Machine-learning estimates for possibly hypothetical materials

We ran ML-DFT (r2SCAN) on Ba5Sr3Zr9B3N18 in Im-3m and found that its phonon-limited resistivity at 300 K is 54 μΩ cm.

We ran ML-DFT (r2SCAN) on Cr15Ni3Pt4N7 (chromium nickel platinum nitride) in P2/m and found that its phonon-limited resistivity at 300 K is 77 μΩ cm.

We ran ML-DFT (r2SCAN) on Ag5Pb2O6 in P-31m and found that its phonon-limited resistivity at 300 K is 51 μΩ cm.

We ran ML-DFT (r2SCAN) on intermetallic Au2Pd in C2/c and found that its phonon-limited resistivity at 300 K is 4.24 μΩ cm.

When intermetallic BaSr3NiPt3 in P4mm is calculated with ML-DFT (r2SCAN), the phonon-limited resistivity at 300 K is 27.5 μΩ cm.

When BaCo6S8 (barium cobalt sulfide) in P3m1 is calculated with ML-PBEsol + SOC, the phonon-limited resistivity at 300 K is 107 μΩ cm.

When Sr10Pr12Si5Ir9 in P-6m2 is calculated with ML-DFT (r2SCAN), the phonon-limited resistivity at 300 K is 179 μΩ cm.

When Sn3Te4 (tin telluride) in R-3m is calculated with ML-DFT (r2SCAN), the phonon-limited resistivity at 300 K is 78 μΩ cm.

We ran ML-DFT (r2SCAN) on TlY4N3 (thallium yttrium nitride) in P63/mmc and found that its phonon-limited resistivity at 300 K is 29.6 μΩ cm.

We ran ML-DFT (r2SCAN) on intermetallic Y2NiWAl5 in Amm2 and found that its phonon-limited resistivity at 300 K is 50 μΩ cm.

When intermetallic MgPdCu in F-43m is calculated with ML-DFT (r2SCAN), the phonon-limited resistivity at 300 K is 4.19 μΩ cm.

When Mo6C5 (molybdenum carbide) in P3112 is calculated with ML-DFT (PBEsol), the phonon-limited resistivity at 300 K is 86 μΩ cm.